Machine-learning estimates, not calculations

According to ML-estimated r²SCAN+rVV10, CdF2(110) covered by CuAu(101) (remark: this method failed a lab check: a work of adhesion's change between two substrates) has a work of separation (WoS) of 0.9 J/m2. According to ML-estimated r²SCAN+rVV10, α-MoGe2(101) grown on tetragonal ZrO2(001) (remark: this method failed a lab check: work of separation) has a work of interfacial separation of 1.2 J/m2.